ML-r2SCAN+U predicts that Sn3W(AsO4)6 (R3) has a high-frequency edge of the phonon DOS of 1030 cm⁻¹.
ML-DFT (r2SCAN) gives SmAg2In3 (P6/mmm) (remark: 4f moments left out) a net spin moment of 0.000 μB per atom.
ML-r2SCAN+U gives Si2VO6 (P21/c) an energy offset of the next same-spin conduction band of 0.00 eV.
ML-DFT (r2SCAN) gives Al3Pt2Ir (P4/mmm) an E_coh of 5.82 eV per atom.